Predictions of a model fitted to DFT for known or invented materials.

| compound | method | remark | result |
|---|---|---|---|
| non-crystalline As0.51S0.33Se0.16 | ML-r²SCAN+D3 | a learned potential made the glass | estimated E_g (without band tails) 1.80 eV |
| amorphous Si58Ta29Mg13 oxynitride with 32% N | ML-HSE06 | a learned potential made the glass | estimated bandgap with tail states 3.51 eV |
| amorphous Ge13Si21S66 | ML-HSE06 | a learned potential made the glass | estimated E_g (without band tails) 3.32 eV |
| non-crystalline S0.72Sb0.17Ge0.11 | ML-r²SCAN+D3 | a learned potential made the glass | estimated E_g (without band tails) 1.90 eV |
| non-crystalline Te0.55Si0.35Sb0.1 | ML-r²SCAN+D3 | a learned potential made the glass | estimated E_g (without band tails) 1.31 eV |
| non-crystalline silicon titanium scandium lanthanum oxynitride (Ti/(Si+Ti+Sc+La) = 0.26, Sc/(Si+Ti+Sc+La) = 0.23, La/(Si+Ti+Sc+La) = 0.1, N/(N+O) = 0.08) | ML-r2SCAN | a learned potential made the glass | estimated bandgap with tail states 2.84 eV |
| non-crystalline Te0.6Se0.16Si0.13Ge0.11 | ML-HSE06 | a learned potential made the glass | estimated E_g (without band tails) 1.53 eV |
| non-crystalline yttrium silicon oxynitride (Si/(Y+Si) = 0.45, N/(N+O) = 0.23) | ML-HSE06 | a learned potential made the glass | estimated bandgap with tail states 4.44 eV |
| non-crystalline S0.64As0.16Ge0.11Sb0.09 | ML-HSE06 | a learned potential made the glass | estimated E_g (without band tails) 2.81 eV |
| non-crystalline tantalum silicon yttrium oxynitride (Si/(Ta+Si+Y) = 0.35, Y/(Ta+Si+Y) = 0.17, N/(N+O) = 0.4) | ML-r2SCAN | a learned potential made the glass | estimated bandgap with tail states 2.61 eV |
| non-crystalline Se0.7Ga0.17Ge0.08Sb0.05 | ML-HSE06 | a learned potential made the glass | estimated E_g (without band tails) 1.97 eV |
| non-crystalline Te0.86S0.11Si0.03 | ML-HSE06 | a learned potential made the glass | estimated E_g (without band tails) 1.20 eV |
| amorphous As27Si24Te41Se8 | ML-r²SCAN+D3 | a learned potential made the glass | estimated E_g (without band tails) 1.32 eV |
| amorphous Sb26Ga8S46Se20 | ML-r²SCAN+D3 | a learned potential made the glass | estimated E_g (without band tails) 1.36 eV |
| non-crystalline Si0.88Mg0.12O1.88 | ML-HSE06 | a learned potential made the glass | estimated bandgap with tail states 5.84 eV |
| non-crystalline Se0.38S0.3Ga0.16Si0.16 | ML-HSE06 | a learned potential made the glass | estimated E_g (without band tails) 2.73 eV |
| non-crystalline Sb0.43Te0.36As0.21 | ML-r²SCAN+D3 | a learned potential made the glass | estimated E_g (without band tails) 0.96 eV |
| non-crystalline S0.49Ge0.43Ga0.08 | ML-HSE06 | a learned potential made the glass | estimated E_g (without band tails) 2.03 eV |
| non-crystalline Si0.67Ta0.2La0.13O2.04 | ML-HSE06 | a learned potential made the glass | estimated bandgap with tail states 5.36 eV |
| non-crystalline Ge0.94Sc0.06O1.97 | ML-r2SCAN | a learned potential made the glass | estimated bandgap with tail states 3.74 eV |
| non-crystalline silicon magnesium oxynitride (Mg/(Si+Mg) = 0.31, N/(N+O) = 0.21) | ML-r2SCAN | a learned potential made the glass | estimated bandgap with tail states 3.58 eV |
| non-crystalline Se0.47Ge0.38As0.15 | ML-r²SCAN+D3 | a learned potential made the glass | estimated E_g (without band tails) 1.44 eV |
| non-crystalline Ga0.91Ta0.09O1.59 | ML-HSE06 | a learned potential made the glass | estimated bandgap with tail states 4.27 eV |
| non-crystalline Si0.36Y0.31Al0.24Ti0.09O1.72 | ML-r2SCAN | a learned potential made the glass | estimated bandgap with tail states 3.48 eV |
| non-crystalline Mg0.41Si0.36Ti0.23O1.59 | ML-HSE06 | a learned potential made the glass | estimated bandgap with tail states 4.52 eV |
| non-crystalline Ge0.37Si0.26Se0.24Te0.13 | ML-r²SCAN+D3 | a learned potential made the glass | estimated E_g (without band tails) 1.30 eV |
| non-crystalline Si0.54La0.46O1.77 | ML-HSE06 | a learned potential made the glass | estimated bandgap with tail states 5.76 eV |
| non-crystalline S0.6Ge0.24Sb0.16 | ML-HSE06 | a learned potential made the glass | estimated E_g (without band tails) 2.57 eV |
| non-crystalline Se0.51As0.26Si0.16Sb0.07 | ML-r²SCAN+D3 | a learned potential made the glass | estimated E_g (without band tails) 1.83 eV |
| non-crystalline scandium strontium oxynitride (Sr/(Sc+Sr) = 0.31, N/(N+O) = 0.06) | ML-r2SCAN | a learned potential made the glass | estimated bandgap with tail states 3.21 eV |
| non-crystalline Se0.52Si0.26Ge0.22 | ML-r²SCAN+D3 | a learned potential made the glass | estimated E_g (without band tails) 1.74 eV |
| non-crystalline Al0.56Mg0.27Si0.17O1.45 | ML-r2SCAN | a learned potential made the glass | estimated bandgap with tail states 4.03 eV |